None of the values below was calculated or measured; each is a machine-learned estimate of what the named method would yield. Some random noise has been added.

The predicted interfacial dopant segregation energy for one C atom in place of a host Ge atom at the buried interface of Os-covered Ge(111) (remark: an idealized interface), using ML-r2SCAN, is -0.7 eV.
According to ML-r2SCAN, the segregation energy (energy change on moving the dopant from inside the semiconductor to its most stable interface site) for an interstitial B atom placed at the Er5Si3 (Mn5Si3 type)-on-SiGe(001) interface (remark: an idealized interface) equals -3.30 eV.
The ML-r2SCAN interface segregation energy for the Pt interstitial at the Ge(001) face beneath a layer of Zr (remark: an idealized interface) is -3.2 eV.
Entry for the Ru_i defect at the TiZrO4/Ge(001) interface (remark: an idealized interface; a learned potential made the glass): ML-r2SCAN interfacial dopant segregation energy = -0.98 eV.
The table lists the ML-r2SCAN segregation energy (best interface site versus semiconductor bulk, negative values favour pile-up) for interstitial Co at the junction of Rh (fcc) and Ge(110) (remark: an idealized interface) as -1.9 eV.
Based on ML-r2SCAN, the dopant segregation energy (positive if the dopant prefers the semiconductor interior to every interface site) for a single Ta interstitial at an interface site in the Be/Ge(111) stack (remark: an idealized interface) is estimated at -1.3 eV.
Modelling Sn at a site normally held by Si at the junction of CaGe2 and Si(111) (remark: an idealized interface) with ML-r2SCAN, one finds that the segregation energy per dopant atom is -0.1 eV.
Turning to one S atom in place of a host Si atom sitting between the PdSn3 film and the Si(110) surface (remark: an idealized interface), the ML-r2SCAN best-site segregation energy amounts to -2.6 eV.
The short answer is that the ML-r2SCAN segregation energy (negative when the best interface site is more stable than a site inside the semiconductor) for a single Ag interstitial at the Si(001) face beneath a layer of Hf5Ge3 (remark: an idealized interface) is -2.27 eV.
Density functional theory with ML-r2SCAN puts the segregation energy (best interface site versus semiconductor bulk, negative values favour pile-up) for a single Li interstitial located at the Ge(001)/Er5Si3 boundary (remark: an idealized interface) at -0.9 eV.
In the ML-r2SCAN description of TiSi2 on Ge(001) with a substitutional Zn atom at the interface (remark: an idealized interface), the segregation energy (dopant energy at the best interface site minus that inside the semiconductor) is about -1.1 eV.
The value we adopt for the ML-r2SCAN dopant segregation energy (positive if the dopant prefers the semiconductor interior to every interface site) of Zr at an interstitial site placed at the NbNi3-on-Si(001) interface (remark: an idealized interface) is about -2.8 eV.
Checked the ML-r2SCAN segregation energy (minimum dopant energy over interface sites minus its energy within the semiconductor) for interstitial Al at the boundary between Si(001) and a film of ScCu (remark: an idealized interface) and got -2.2 eV.
